Neural-network predictions for possibly hypothetical materials:

Within ML-r²SCAN+rVV10, the (112) facet of LiNb$_{2}$InTe$_{6}$ (I4/mmm, No. 139) is found to have an E$_{surf}$ of 0.32 J m-2.
Within ML-r2SCAN meta-GGA, LaPt5Ge2 (I4/mmm) is found to have a shear modulus of 37.6 GPa.
The (0001) facet of LuMgHf$_{2}$N$_{4}$ (R-3, No. 148) was studied in ML-r2SCAN meta-GGA, where its E$_{surf}$ equals 2.03 J m-2.
Within ML-HSEsol, LiBC$_{7}$ (Pnma, No. 62) is found to have an estimated band-gap energy of 0.56 eV.
Li$_{2}$FePuO$_{3}$P (Ama2, No. 40) was studied in an ML model of a calculation of effective masses (r²SCAN on HSE06's structure, without spin-orbit coupling), where its average hole effective mass equals 3.3 mₑ.
HgHfCl$_{3}$F$_{3}$ (R3, No. 146) was studied in ML-HSE06 hybrid DFT, where its estimated band-gap energy equals 4.03 eV.
CrN2 (P-6m2) (at 300 K) was studied in ML-r2SCAN meta-GGA, where its lattice thermal conductivity without isotope scattering equals 221 W m-1 K-1.
amorphous Ti80Zn12Fe8 oxide was studied in ML-r2SCAN meta-GGA (remark: a learned potential made the glass), where its static relative permittivity ε$_{r}$ equals 29.0.